Machine-learning estimates, not calculations

zinc-blende GaAs, Ta atom at an interstitial site carrying total charge +4 by surrogate HSE06 -> diffusion barrier 2.02 eV